Estimates, from a fitted model

For each compound: ML-estimated energy gap [eV]; ML-estimated volume per atom [Å³]
YbCrMoO6, 2.25 12.04
La2.98Y0.02AsS5Br2, 2.84 26.1
C11H12S0.94O0.06 (P-1), 2.69 9.75
RbTa(SN4)2, 3.11 17.67
BaCe2SnH2S4, 1.33 22.5
Ca0.3Yb0.7Mg2Bi2, 0.19 29.4
Ge0.99In0.01S, 1.59 20.8
BaGa2Te4 (I4/mcm), 1.31 34.4
TiNiW0.014Mo0.014O3, 2.46 10.05
Ca2V0.97Ba0.03O5H, 3.76 12.83
Sr3.96Ag0.04PdO6, 1.82 14.67
B2P4Ru2S5, 1.46 15.60
K6Na3Cd12As11, 0.57 26.0
Zn0.96Mg0.04H4N2, 4.04 9.19
TbHfTaO6, 4.28 12.50
Mg2HfO4, 5.94 11.10
Bi2HgSe4, 0.60 27.9
Ba0.08Pb0.92O, 2.35 19.91
K3AlP2S8, 3.24 25.9
Nd4InSb0.2Fe0.8Se9, 1.08 25.2
AgBiEu0.05Pb0.95Se3, 0.45 26.5
K2AgPS4, 2.79 25.5
Ca3Al3N5, 3.77 13.16
Nd2NaRu0.75Ti0.25O6, 1.50 12.78